Task: estimate the ML-DFT-r2SCAN result for Zn3Ta4Co2C3 (C2/c).
Answer: cohesive energy 6.03 eV/atom

Task: estimate the ML-DFT-r2SCAN result for GaCuRuLa (P3m1).
Answer: lowest plasmon 12.6 eV